# Properties predicted by machine learning for known or invented materials (not first-principles results)

Task: estimate the ML-r2SCAN meta-GGA result for U2Fe3B9O24 (#187).
Answer: electron Frohlich coupling 10

Q: What does ML-r2SCAN+rVV10 and r2SCAN give for Sr3In2As4 (#52)?
A: The electron Frohlich coupling is 0.4.

Q: What does ML-r2SCAN meta-GGA give for melilite-type Ba2ZnGe2OS6?
A: The electron Frohlich coupling is 1.3.

Task: estimate the ML-r2SCAN+rVV10 and r2SCAN result for BaCa2Se3 (#164).
Answer: electron Frohlich coupling 1.6

Q: What does ML-r2SCAN meta-GGA give for HgBe3S4 (#215)?
A: The electron Frohlich coupling is 0.8.

Task: estimate the ML-r2SCAN meta-GGA result for KAuBr2F2 (#193).
Answer: electron Frohlich coupling 4

Q: What does ML-r2SCAN meta-GGA give for Ag3SiF7 (#8)?
A: The electron Frohlich coupling is 5.

Q: What does ML-r2SCAN meta-GGA give for Ca2PN3 (Cmce)?
A: The electron Frohlich coupling is 1.8.

Task: estimate the ML-r2SCAN meta-GGA result for BaGd2Ti3O10 (#2).
Answer: electron Frohlich coupling 4

Q: What does ML-r2SCAN meta-GGA give for ordered Ge0.5Si0.5Se2 (#82)?
A: The electron Frohlich coupling is 0.8.

Q: What does ML-r2SCAN+rVV10 and r2SCAN give for Na2YBiTe4 (#10)?
A: The electron Frohlich coupling is 1.1.

Q: What does ML-r2SCAN meta-GGA give for SrBe2N2 (#140)?
A: The electron Frohlich coupling is 1.5.

Task: estimate the ML-r2SCAN+rVV10 and r2SCAN result for sodium bismuth fluoride (#14).
Answer: electron Frohlich coupling 6

Q: What does ML-r2SCAN meta-GGA give for MgGa2CO6 (#63)?
A: The electron Frohlich coupling is 2.1.

Q: What does ML-r2SCAN meta-GGA give for Rb2In2SeS3 (#5)?
A: The electron Frohlich coupling is 1.6.

Q: What does ML-r2SCAN meta-GGA give for zinc orthotitanate (#74)?
A: The electron Frohlich coupling is 2.8.